Surrogate-model predictions

With surrogate HSE, we obtain for Nb on Hf's site next to Ta on Hf's site in monoclinic HfO2 in P21/c a binding energy (positive if bound) for (Nb_Hf–Ta_Hf)[+] formed from Nb_Hf[0] + Ta_Hf[+] of 0.06 eV.

With ML-predicted HSE, we obtain for Y on Si's site next to Y on Si's site in α-quartz SiO2 in P3221 a binding energy (positive if bound) for (Y_Si–Y_Si)[2+] formed from Y_Si[+] + Y_Si[+] of 1.33 eV.

Calculations on Ca on In's site next to Nb on Zn's site in InGaZnO4 in P2/m (an ordered alloy) with ML-estimated HSE yield a binding energy (positive if bound) for EF = Ev + Eg/2 of 1 eV.

With ML-HSE, we obtain for a pair made of interstitial Li and a Mg-on-Al substitution in wurtzite aluminum nitride a binding energy (positive if bound) for neutral defects of 5.73 eV.

Calculations on a pair made of interstitial O and a Zr-on-Si substitution in sinoite (disilicon dinitride oxide) with surrogate HSE yield a binding energy (positive if bound) for neutral defects of 0.64 eV.

With ML-estimated HSE, we obtain for Ag on Si's site next to Sc on Si's site in diamond cubic Si in Fd-3m a binding energy (positive if bound) for neutral defects of 1.7 eV.

With ML-estimated HSE, we obtain for C on O's site next to interstitial Cu in HfZrO4 in Pc (an ordered alloy) a binding energy (positive if bound) for neutral defects of 3.16 eV.

Calculations on F on Te's site next to a vacancy of Te in ZnTe in F-43m with surrogate HSE yield a binding energy (positive if bound) for neutral defects of 0.49 eV.

Calculations on F on As's site next to a vacancy of As in zinc-blende GaAs in F-43m with ML-estimated HSE yield a binding energy (positive if bound) for (F_As–V_As)[+] formed from F_As[0] + V_As[+] of 1.25 eV.

With ML-HSE, we obtain for a pair made of interstitial Li and a Sr-on-Zr substitution in m-zirconia a binding energy (positive if bound) for (Sr_Zr–Li_i)[+] formed from Sr_Zr[0] + Li_i[+] of 0.34 eV.

With ML-estimated HSE, we obtain for a pair made of a Nb-on-Ce substitution and a Mo-on-Ce substitution in ceria (CeO2) a binding energy (positive if bound) for (Mo_Ce–Nb_Ce)[4+] formed from Mo_Ce[2+] + Nb_Ce[2+] of 0.01 eV.

With ML-predicted HSE, we obtain for a pair made of interstitial vanadium and a S-on-O substitution in α-quartz germanium dioxide in P3_121 a binding energy (positive if bound) for (S_O–vanadium_i)[4+] formed from S_O[2+] + vanadium_i[2+] of -1.58 eV.

With ML-predicted HSE, we obtain for N on O's site next to interstitial K in HfSiO4 in I41/amd a binding energy (positive if bound) for (N_O–K_i)[5+] formed from N_O[4+] + K_i[+] of -0.86 eV.

Calculations on a pair made of an Y-on-Zn substitution and a Mo-on-Zn substitution in zinc-blende ZnSe in F-43m with ML-estimated HSE yield a binding energy (positive if bound) for (Mo_Zn–Y_Zn)[+] formed from Mo_Zn[0] + Y_Zn[+] of 0.18 eV.

With ML-estimated HSE, we obtain for a pair made of a Fe-on-Zr substitution and a Fe-on-Si substitution in zircon-type ZrSiO4 a binding energy (positive if bound) for neutral defects of 0.62 eV.

Calculations on As on N's site next to Ga on B's site in BN in F-43m with ML-predicted HSE yield a binding energy (positive if bound) for (As_N–Ga_B)[2+] formed from As_N[2+] + Ga_B[0] of 0.27 eV.

Calculations on O on P's site next to Ta on In's site in zinc-blende InP in F-43m with ML-estimated HSE yield a binding energy (positive if bound) for (O_P–Ta_In)[+] formed from O_P[0] + Ta_In[+] of 0.75 eV.

Calculations on Ga on Sn's site next to Mn on Sn's site in rutile SnO2 in P42/mnm with surrogate HSE yield a binding energy (positive if bound) for (Ga_Sn–Mn_Sn)[2+] formed from Ga_Sn[0] + Mn_Sn[2+] of 0.71 eV.

With surrogate HSE, we obtain for Sn on In's site next to interstitial Cu in CuAu-I ordered InGaAs2 in P-4m2 (an ordered alloy) a binding energy (positive if bound) for (Sn_In–Cu_i)[2+] formed from Sn_In[+] + Cu_i[+] of -0.33 eV.

Calculations on a pair made of a Te-on-P substitution and a C-on-Ga substitution in zinc-blende gallium phosphide with estimated HSE yield a binding energy (positive if bound) for neutral defects of 1.92 eV.

Calculations on a pair made of a Li-on-Al substitution and a Hf-on-La substitution in rhombohedral lanthanum aluminate in R-3c with ML-estimated HSE yield a binding energy (positive if bound) for (Hf_La–Li_Al)[3+] formed from Hf_La[+] + Li_Al[2+] of 0.19 eV.

Calculations on a pair made of a Te-on-S substitution and a P-on-S substitution in 2H-molybdenum disulfide in P6_3/mmc with estimated HSE yield a binding energy (positive if bound) for neutral defects of 0.17 eV.

With estimated HSE, we obtain for a pair made of a Zn-on-Ca substitution and a Mg-on-Ca substitution in α-calcium fluoride a binding energy (positive if bound) for EF = Ev + Eg/2 of 0.23 eV.

Calculations on a pair made of interstitial Be and a Sn-on-Al substitution in alpha-alumina in R-3c with estimated HSE yield a binding energy (positive if bound) for (Sn_Al–Be_i)[−] formed from Sn_Al[−] + Be_i[0] of 1.06 eV.

With surrogate HSE, we obtain for a pair made of interstitial H and substitutional Ga in cubic diamond (carbon) a binding energy (positive if bound) for neutral defects of 3.13 eV.

With ML-HSE, we obtain for Sn on B's site next to interstitial C in cubic BAs in F-43m a binding energy (positive if bound) for p-type limit, EF = Ev of -0.08 eV.

With ML-predicted HSE, we obtain for a pair made of a vanadium-on-C substitution and a C-on-Si antisite in 4H-silicon carbide in P6_3mc a binding energy (positive if bound) for (C_Si–vanadium_C)[−] formed from C_Si[0] + vanadium_C[−] of 2.16 eV.

Calculations on a pair made of interstitial F and an O-on-Ge substitution in zinc-blende GeSi in F-43m (chemically ordered alloy) with ML-predicted HSE yield a binding energy (positive if bound) for neutral defects of 2.35 eV.

Calculations on a pair made of interstitial H and a S-on-O substitution in cuprite (cuprous oxide) with ML-predicted HSE yield a binding energy (positive if bound) for (S_O–H_i)[0] formed from S_O[0] + H_i[0] of -0.06 eV.

Calculations on a pair made of interstitial C and a N-on-O substitution in α-tin monoxide with surrogate HSE yield a binding energy (positive if bound) for p-type limit, EF = Ev of 1.45 eV.

Calculations on Sn on Ga's site next to interstitial N in wurtzite GaN in P63mc with ML-HSE yield a binding energy (positive if bound) for (Sn_Ga–N_i)[0] formed from Sn_Ga[+] + N_i[−] of 0.68 eV.

With surrogate HSE, we obtain for a pair made of interstitial Co and a Li-on-Ti substitution in anatase (titanium dioxide) a binding energy (positive if bound) for EF = Ev + Eg/2 of 1.31 eV.